LiCu2Sb (space group C2/m) was studied in ML-vdW-DF3-opt2, where its formation energy equals -0.2 eV/atom.
an amorphous SiO₂–HfO₂ dielectric stack incorporating a layer of C–Te–O with cation fractions of 50% C and 50% Te was studied in ML-r2SCAN meta-GGA (remark: a learned potential made the glass; this method failed a lab check; the HfO2 is largely crystalline), where its change in threshold voltage equals -0.92 V.
Within ML-r2SCAN meta-GGA, a V_O⁰ center in AlNdGe₂O₇ (space group No. 14) (μ_O at the O-rich limit) is found to have a ΔEf of 3.5 eV.
A Snᵢ center in SnS₂ (space group No. 142) (at the defect's most favorable μ limit) was studied in ML-r2SCAN+rVV10 with HSE06 band edges (remark: further charges may be stable), where its defect formation energy with EF halfway between the VBM and CBM equals 0.3 eV.
Within ML-r2SCAN meta-GGA, an amorphous SiO₂–HfO₂ dielectric stack incorporating a layer of W–Yb–O with cation fractions of 75% W and 25% Yb (remark: a learned potential made the glass; this method failed a lab check; the HfO2 is largely crystalline) is found to have a change in threshold voltage of -0.14 V.
amorphous chromium-niobium-cobalt-hydrogen (40 at.% Cr, 35 at.% Nb, 13 at.% Co and 12 at.% H, density 2.366 g/cm³) was studied in ML-r2SCAN+rVV10 (remark: a learned potential made the glass), where its formation energy equals 0.3 eV/atom.
Within ML-r2SCAN meta-GGA, the (100) Pt₁₆Mn₁₅Y surface (space group No. 225) is found to have a surface formation energy of 1.9 J/m^2.
Ca2Pd3O8 (space group C2/m) was studied in ML-r2SCAN meta-GGA (remark: without LO-TO splitting), where its highest-frequency Γ mode without LO–TO splitting equals 633 1/cm.
Within ML-r2SCAN meta-GGA, Ga₂Cu₄La₃ (space group No. 12) is found to have an estimated band gap of 0.0 eV.
Fm-3m SrO(100) deposited on I4/m CsAgO(110) was studied in ML-r2SCAN+rVV10 (remark: this method failed a lab check), where its work of separation equals 0.4 J/m^2.
Within ML-r2SCAN with HSE06's shift, a-Hf₂₂.₃Ti₈.₈Zr₄.₂O₅₂.₃N₁₂.₃ (remark: a learned potential made the glass; this method failed a lab check) is found to have an estimated Tauc gap energy ET of 3.5 eV.
Within ML-r2SCAN meta-GGA, Mn₄BaS₈ (space group No. 156) is found to have a bulk modulus B0 of 40 GPa.
Within ML-r2SCAN meta-GGA, Cu₂In₅Pd₅ (space group No. 12) is found to have a bulk resistivity at room temperature of 9 uOhm cm.
Within ML-r2SCAN+rVV10 with HSE06 band edges, the F-43m TbNiSb(110)/F-43m ScPtSb(110) heterojunction (remark: 4f levels left out) is found to have a valence band offset Ev(TbNiSb) − Ev(ScPtSb) of -0.5 eV.
TiAl(101) on LaInO₃(001) (orthorhombic perovskite type) was studied in ML-r2SCAN+rVV10 with HSE06 band edges, where its barrier height ΦBn equals 0.7 eV.
the junction between Ba₀.₅Pb₀.₅Hf₀.₇₅Ge₀.₂₅O₃ and CaHf₀.₇₅Sn₀.₂₅O₃, strained to CaHfO₃ (001) was studied in an ML model of a dielectric-dependent hybrid+SOC (remark: this method failed a lab check), where its valence band offset Ev(Ba₀.₅Pb₀.₅Hf₀.₇₅Ge₀.₂₅O₃) − Ev(CaHf₀.₇₅Sn₀.₂₅O₃) equals 0.9 eV.